Estimated by a model fitted to DFT

Q: What does ML-predicted r2SCAN+rVV10 give for P63/mmc Re(0001) on Fm-3m Rh2P(111)?
A: The work of separation is 3.57 J/m².

Q: What does ML-predicted r2SCAN+rVV10 give for a Ta₂Si(101)/CaH₂(011) stack (remark: this method failed a lab check: work of separation)?
A: The work of separation is 2.06 J/m².